Formula	Symmetry	Case	Method	Remark	Result
orthorhombic Pt₆Al₂Hg	No. 71	(100) face	ML-r²SCAN	-	work function 4.85 eV
Dy₀.₉Zr₀.₁O₁.₅₅/GaN	-	-	ML-r2SCAN with hybrid band edges	a learned potential made the glass; this method failed a lab check; 4f levels left out	electron barrier 1.32 eV
triclinic Cs₄Ba₂MgTe₂F₂₀	No. 2	(101) face	ML-r2SCAN+rVV10	-	ionization potential 5.90 eV
Ti5Pt2B8	Pmmm	-	ML-r²SCAN	-	plasma frequency 3.05 eV